Surrogate-model predictions

| Crystal | System | Theory | Energy lowering upon pairing, H_i(+1) + Mn_i(-1) → H_i–Mn_i(0) [eV] |
|---|---|---|---|
| m-HfO2 | interstitial H next to interstitial Mn | ML-predicted HSE06 | 1.15 |